According to ML-r2SCAN+rVV10, the (121) surface plane of Mg4Te3S in Pmn21 has a filled surface states above valence top of 0.23 eV. At the ML-DFT (r2SCAN) level, Ta9In2SiSe3 in Cmmm shows a reflectance (650 nm) of 53 %. According to ML-DFT (r2SCAN), the (101) surface of SrZnHfO4 in Imma has a tensile surface stress averaged over directions of -0.3 N/m. At the ML-DFT (r2SCAN) level, LaCa2Au3 in Cmmm shows an interband ε2 (0.5 eV) of 74. According to ML-DFT (r2SCAN), Ni2Pt in Immm has an interband ε2 (1.5 eV) of 33. At the ML-r2SCAN+rVV10 level, InSn6Te8 in I4cm shows a reflectance (650 nm) of 58 %. According to ML-DFT (r2SCAN), K4Ca3Ce3Ag2F24 in P1 has an elastic constant (C33) of 85 GPa. According to ML-r2SCAN+rVV10 shifted to the HSE06 gap, Sr2ZnBi2 in Pbcm has a birefringence at long wavelengths of 0.5. At the ML-r2SCAN+rVV10 level, Cu4MgGe2TeSe6 in C2/m shows a magnetic moment of 0.00 μB/atom. At the ML-r2SCAN+rVV10 shifted to the HSE06 gap level, K6Na3AlSb4 in P63/mmc shows a refractive index at 589 nm (along c) of 3.4. At the ML-r2SCAN+rVV10 shifted to the HSE06 gap level, Sn2(AuF4)F3 in Pnma shows a birefringence at long wavelengths of 0.14. At the ML-r2SCAN+rVV10 level, Ga6Se7 in P21/m shows a zero point energy of 26 meV/atom.